Estimated by a model fitted to DFT

When tetragonal CoPt(100) covered by hexagonal Pt$_{2}$Ge(10$\bar{1}$1) is calculated with surrogate r²SCAN+rVV10, the work of interfacial separation is 3.7 J/m2.
When Fm-3m VH2(110) on Fm-3m BaTe(100) is calculated with surrogate r²SCAN+rVV10 (remark: this method failed a lab check: work of separation), the work of interfacial separation is 0.8 J/m2.
We ran surrogate r²SCAN+rVV10 on cubic RbI(110) covered by tetragonal CuGaTe$_{2}$(110) and found that its work of interfacial separation is 0.2 J/m2.
When trigonal Pr$_{2}$O$_{3}$(0001) covered by tetragonal Ta$_{2}$Si(211) is calculated with surrogate r²SCAN+rVV10 (remark: this method failed a lab check: work of separation), the work of interfacial separation is 1.8 J/m2.
We ran surrogate r²SCAN+rVV10 on β-W(100) covered by L12 CuAu$_{3}$(100) and found that its work of interfacial separation is 4.2 J/m2.
We ran surrogate r²SCAN+rVV10 on fcc Ni(100) covered by orthorhombic ScGe(001) and found that its work of interfacial separation is 3.6 J/m2.
We ran surrogate r²SCAN+rVV10 on tetragonal HfO$_{2}$(100) covered by CsCl-type NdHg(100) (remark: this method failed a lab check: work of separation) and found that its work of interfacial separation is 1.7 J/m2.
When orthorhombic P$_{2}$O$_{5}$(100) covered by rhombohedral ZnTiO$_{3}$(10$\bar{1}$4) is calculated with surrogate r²SCAN+rVV10, the work of interfacial separation is 0.6 J/m2.